Properties predicted by machine learning for known or invented materials (not first-principles results):

When a V₃Ta/a-ZrO₂ stack is calculated with ML-r²SCAN (remark: a learned potential made the glass), the rigid work of separation is 3.94 J m⁻².